Predictions of a model fitted to DFT for real and hypothetical materials (not calculations):

formula  theory  remark  result
GaSb0.5As0.5/Ga0.6875In0.3125P interface, coherently strained to (110)-oriented InAs0.8125Sb0.1875  ML-HSE06 with spin–orbit coupling  this method failed a lab check  conduction band offset E_c(In0.3125Ga0.6875P) − E_c(GaAs0.5Sb0.5) -0.03 eV
Ga0.75Al0.25P/AlAs interface, coherently strained to (001)-oriented InP  ML-HSE06 with spin–orbit coupling  this method failed a lab check  conduction band offset E_c(AlAs) − E_c(Al0.25Ga0.75P) 0.23 eV
In0.125Al0.75Ga0.125N/Ga0.75In0.25N interface, coherently strained to (0001)-oriented GaN  ML-HSE06 with spin–orbit coupling  this method failed a lab check  conduction band offset E_c(In0.25Ga0.75N) − E_c(In0.125Al0.75Ga0.125N) -1.14 eV
Si0.1875Ge0.8125/Si0.40625Ge0.53125Sn0.0625 on Ge0.9Sn0.1(001)  ML-HSE06 with spin–orbit coupling  this method failed a lab check  conduction band offset E_c(Si0.40625Ge0.53125Sn0.0625) − E_c(Si0.1875Ge0.8125) -0.14 eV
In0.25Al0.1875Ga0.5625As/Al0.625Ga0.375As0.8125Sb0.1875 interface, coherently strained to (001)-oriented GaAs  ML-HSE06 with spin–orbit coupling  this method failed a lab check  conduction band offset E_c(Al0.625Ga0.375As0.8125Sb0.1875) − E_c(In0.25Al0.1875Ga0.5625As) 0.27 eV
Hg0.25Zn0.6875Cd0.0625S0.5Se0.5/Al0.0625Ga0.9375As0.5625Sb0.4375 on In0.25Ga0.75As(110)  ML-HSE06 with spin–orbit coupling  this method failed a lab check  conduction band offset E_c(Al0.0625Ga0.9375As0.5625Sb0.4375) − E_c(Hg0.25Zn0.6875Cd0.0625S0.5Se0.5) 0.59 eV
In0.6875Ga0.3125As0.1875Sb0.8125/In0.1875Al0.6875Ga0.125As0.125Sb0.875 interface, coherently strained to (001)-oriented InAs  ML-HSE06 with spin–orbit coupling  this method failed a lab check  conduction band offset E_c(In0.1875Al0.6875Ga0.125As0.125Sb0.875) − E_c(In0.6875Ga0.3125As0.1875Sb0.8125) 0.83 eV
In0.3125Al0.375Ga0.3125N/Zn0.625Mg0.375O interface, coherently strained to (10−10)-oriented GaN  ML-HSE06 with spin–orbit coupling  this method failed a lab check  conduction band offset E_c(Mg0.375Zn0.625O) − E_c(In0.3125Al0.375Ga0.3125N) 0.52 eV
Ge0.8125Si0.1875/MgSe interface, coherently strained to (110)-oriented InP  ML-HSE06 with spin–orbit coupling  this method failed a lab check  conduction band offset E_c(MgSe) − E_c(Si0.1875Ge0.8125) 0.82 eV
GaSb0.9375As0.0625/In0.6875Al0.3125As0.125P0.875 interface, coherently strained to (001)-oriented In0.8125Ga0.1875P  ML-HSE06 with spin–orbit coupling  this method failed a lab check  conduction band offset E_c(In0.6875Al0.3125As0.125P0.875) − E_c(GaAs0.0625Sb0.9375) -0.10 eV
CdSe/In0.25Al0.6875Ga0.0625As0.375P0.625 interface, coherently strained to (001)-oriented Al0.1875Ga0.8125P  ML-HSE06 with spin–orbit coupling  this method failed a lab check  conduction band offset E_c(In0.25Al0.6875Ga0.0625As0.375P0.625) − E_c(CdSe) 0.70 eV
Ga0.3125Al0.6875Sb/In0.875Al0.0625Ga0.0625P interface, coherently strained to (001)-oriented AlAs  ML-HSE06 with spin–orbit coupling  this method failed a lab check  conduction band offset E_c(In0.875Al0.0625Ga0.0625P) − E_c(Al0.6875Ga0.3125Sb) -0.11 eV